These calculated values have been blurred a little, so none is exact.

The approximate PBE0 result for the pair binding energy (positive = bound) for W_Hf^0 + H_i^- → (W_Hf-H_i)^- of W_Hf-H_i in monoclinic HfO2 (P21/c) is about -0.16 eV.
Next is Ca_Al-Hf_Al in alpha-Al2O3, where approximate HSE06 puts the pair binding energy (positive = bound) for Ca_Al^- + Hf_Al^+ → (Ca_Al-Hf_Al)^0 at 0.8 eV.
At the approximate HSE06 level, the pair binding energy (positive = bound) for EF at the CBM for N_As-V_As in zinc-blende GaAs (F-43m) (remark: N_As–v_As can rearrange into a lower defect; v_As can rearrange into a lower defect) is about 0.63 eV.
Approximate r²SCAN predicts the pair binding energy (positive = bound) for Nb_Zr^- + H_i^- → (Nb_Zr-H_i)^2- for Nb_Zr-H_i in monoclinic ZrO2 (P21/c) to be about 0.05 eV.
Here the pair binding energy (positive = bound) for EF at the CBM for P_Si-H_i in Si-I is given by approximate HSE06 as 0.65 eV.
The approximate HSE06 result for the pair binding energy (positive = bound) for EF at midgap of Al_Si-Cu_i in α-quartz SiO2 is 1.4 eV.
We consider Cl_Te-V_Cd in sphalerite-type CdTe, for which the approximate HSE06 pair binding energy (positive = bound) for Cl_Te^+ + V_Cd^2- → (Cl_Te-V_Cd)^- is about 0.94 eV.
System: Y_Al-V_N in wurtzite AlN (P63mc); functional: approximate PBE0; pair binding energy (positive = bound) for Y_Al^0 + V_N^3+ → (Y_Al-V_N)^3+: 1.09 eV.
The short answer is that the approximate HSE06 pair binding energy (positive = bound) for Ge_C^0 + H_i^0 → (Ge_C-H_i)^0 for Ge_C-H_i in diamond (C) (remark: Ge_C–H_i(0) is lower with its parts further apart) is about -0.3 eV.
If approximate HSE06 is used for N_O-Y_Hf in monoclinic HfO2 (P21/c) (remark: the host may rearrange around N_O–Y_Hf(+5); N_O–Y_Hf(+5) may not be converged; N_O(+5) may not be converged), the resulting pair binding energy (positive = bound) for N_O^5+ + Y_Hf^0 → (N_O-Y_Hf)^5+ is about 0.94 eV.
In the approximate HSE06 description of Cl on Se's site next to Mo on W's site in 2H-WSe2 (P63/mmc), the pair binding energy (positive = bound) for EF at the VBM is 0.11 eV.
What does approximate HSE06 give for the pair binding energy (positive = bound) for C_O^6+ + Sn_In^+ → (C_O-Sn_In)^7+ of C_O-Sn_In in cubic In2O3 (remark: C_O–Sn_In(+7) has rearranged away from the named sites; C_O–Sn_In(+7) may not be converged; C_O(+6) may not be converged)? -2.13 eV.
Going by approximate HSE06, the pair binding energy (positive = bound) for N_O^2+ + Ti_Hf^0 → (N_O-Ti_Hf)^2+ for N on O's site next to Ti on Hf's site in HfSiO4 (I41/amd) should be 0.94 eV.
With the approximate r²SCAN functional, the pair binding energy (positive = bound) for Si_Hf^0 + W_Hf^2+ → (Si_Hf-W_Hf)^2+ for Si_Hf-W_Hf in HfZrO4 (Pc, an ordered alloy) works out to 0.7 eV.
The approximate PBE0 result for the pair binding energy (positive = bound) for Y_Zr^- + V_O^2+ → (Y_Zr-V_O)^+ of Y_Zr-V_O in monoclinic ZrO2 is 0.64 eV.
